Q: What does ML-r²SCAN+rVV10 give for the (110) surface of Co5Te13Ir (P-4)?
A: The surface energy per unit area is 0.66 J/m^2.

Task: estimate the ML-r²SCAN result for AgErO8Te2 (No. 2).
Answer: electronic contribution to the dielectric constant 4.20

Task: estimate the ML-HSE06 result for hafnium on the barium site in BaHf2O5 (No. 63) (remark: further charges may be stable).
Answer: (−/0) defect level above the top of the valence band 5.27 eV

Task: estimate the ML model of a dielectric-dependent hybrid with spin–orbit coupling result for the BiGaO3/AgNbO3 heterojunction, strained to LSAT (001) (remark: this method failed a lab check).
Answer: barrier height for holes going from BiGaO3 to AgNbO3 -0.09 eV